Estimates, from a fitted model

For each compound: ML-estimated band-gap energy [eV]; ML-estimated formation energy [eV/atom]
Ca0.6Sr5.4Ta2O11 is 4.54, -3.30
lanthanum potassium chloride LaK₃Cl₆ is 6.43, -2.43
K₂B₂Pd is 1.67, -0.06
Mo0.73W0.27S0.62Se1.38 is 1.66, -0.79
copper aluminum gallium telluride CuAl₀.₃Ga₀.₇Te₂ is 1.46, -0.39
FeBiSe₂O is 0.53, -0.69
Yb₃IO₄ is 3.26, -3.31
potassium niobium oxide K₃NbO₄ is 4.84, -2.43
GeClO is 4.45, -1.41
orthorhombic Ba₃AlIO₄ [#62] is 4.67, -3.05
Ag₃Al₂P₃O₁₂ is 4.33, -2.32
Zn₀.₈₅S₀.₈Ga₀.₂P₀.₁₅ is 2.71, -0.92
CsC₂ClF₂ is 4.52, -1.38
Zr0.02Sn0.98O2 [P42/mnm] is 3.86, -2.04
Sn2MoO5 is 2.28, -1.80
niobium nickel oxide Nb₀.₀₂Ni₀.₉₈O is 3.74, -1.28
Ni3Ho2(PS4)4 is 1.79, -0.78
terbium dysprosium iron oxide Tb₀.₅DyFe₀.₅O₃ is 2.27, -3.32
Rb₃Zr₂AsS₁₁ is 2.30, -1.16
Li₃HO is 4.77, -1.37
rhombohedral potassium rubidium chromium oxide K₀.₉₂Rb₀.₀₈CrO₂ [#166] is 2.97, -2.16
CsEuSb₀.₈₄As₀.₁₆S₃ is 1.53, -1.39
cubic Te₂Os₀.₂Fe₀.₈ [#205] is 0.15, -0.21
Zn0.9Ni2.1O4 is 0.92, -1.27